1. amorphous As52Ge4Se25S19: an ML model of a learned potential specific mass 3.90 g/cc
2. Ge-Sr-O glass (cation ratio Ge:Sr = 69:31): an ML model of a learned potential specific mass 3.88 g/cc
3. amorphous Si51Sc25Ce24 oxide: an ML model of a learned potential specific mass 3.14 g/cc
4. Ga₃₁.₆Al₉.₄O₅₃.₆N₅.₃ glass: an ML model of a learned potential specific mass 4.03 g/cc
5. amorphous Mg62Al29Ta9 oxide: an ML model of a learned potential specific mass 3.74 g/cc
6. Si-Al-Ta-O glass (cation ratio Si:Al:Ta = 55:34:11): an ML model of a learned potential specific mass 2.93 g/cc
7. Si-Y-Ti-O glass (cation ratio Si:Y:Ti = 45:44:11): an ML model of a learned potential specific mass 3.79 g/cc
8. amorphous Si65Ta30Y5 oxynitride with 7% N: an ML model of a learned potential specific mass 3.91 g/cc
9. amorphous Si80Al20 oxynitride with 40% N: an ML model of a learned potential specific mass 2.70 g/cc
10. amorphous As57Ti43 oxynitride with 20% N: an ML model of a learned potential specific mass 4.18 g/cc
11. amorphous S61Ta35Al4 oxide: an ML model of a learned potential specific mass 4.22 g/cc
12. germanium-silicon-tellurium glass (15 at.% Ge, 18 at.% Si and 67 at.% Te): an ML model of a learned potential specific mass 4.71 g/cc
13. Si₂₇.₉Y₁₁.₄O₃₆.₄N₂₄.₃ glass: an ML model of a learned potential specific mass 3.52 g/cc
14. germanium-silicon-tellurium-selenium glass (46 at.% Ge, 6 at.% Si, 19 at.% Te and 29 at.% Se): an ML model of a learned potential specific mass 4.73 g/cc
15. germanium-arsenic-sulfur glass (36 at.% Ge, 21 at.% As and 43 at.% S): an ML model of a learned potential specific mass 3.62 g/cc
16. gallium-antimony glass (19 at.% Ga and 81 at.% Sb): an ML model of a learned potential specific mass 5.60 g/cc
17. La-Al-Si-O glass (cation ratio La:Al:Si = 67:18:15): an ML model of a learned potential specific mass 5.26 g/cc
18. amorphous Ge60S29Se11: an ML model of a learned potential specific mass 4.11 g/cc
19. arsenic-tellurium-selenium glass (25 at.% As, 13 at.% Te and 62 at.% Se): an ML model of a learned potential specific mass 4.47 g/cc
20. gallium-silicon-tellurium-selenium glass (37 at.% Ga, 17 at.% Si, 20 at.% Te and 26 at.% Se): an ML model of a learned potential specific mass 4.50 g/cc
21. Ga₃₁.₆La₉.₄O₅₃.₆N₅.₃ glass: an ML model of a learned potential specific mass 4.85 g/cc
22. Si₁₃.₅Ta₁₁.₈La₈.₄O₆₀.₃N₆ glass: an ML model of a learned potential specific mass 5.43 g/cc
23. amorphous Si50Ta42Y8 oxide: an ML model of a learned potential specific mass 4.50 g/cc
24. gallium-germanium-arsenic-antimony-selenium glass (7 at.% Ga, 55 at.% Ge, 11 at.% As, 13 at.% Sb and 14 at.% Se): an ML model of a learned potential specific mass 5.06 g/cc
25. antimony-selenium-sulfur glass (24 at.% Sb, 52 at.% Se and 24 at.% S): an ML model of a learned potential specific mass 4.45 g/cc
26. glassy gallium-germanium (79 at.% Ga and 21 at.% Ge): an ML model of a learned potential specific mass 4.77 g/cc
27. gallium-germanium-antimony-selenium glass (7 at.% Ga, 27 at.% Ge, 17 at.% Sb and 49 at.% Se): an ML model of a learned potential specific mass 4.94 g/cc
28. silicon-selenium glass (24 at.% Si and 76 at.% Se): an ML model of a learned potential specific mass 3.32 g/cc
29. Al-Si-La-O glass (cation ratio Al:Si:La = 49:32:19): an ML model of a learned potential specific mass 3.45 g/cc
30. silicon-antimony-selenium-sulfur glass (25 at.% Si, 5 at.% Sb, 35 at.% Se and 35 at.% S): an ML model of a learned potential specific mass 2.65 g/cc
31. Y-La-Si-O glass (cation ratio Y:La:Si = 51:29:20): an ML model of a learned potential specific mass 5.04 g/cc
32. amorphous Al54Si30La16 oxide: an ML model of a learned potential specific mass 3.35 g/cc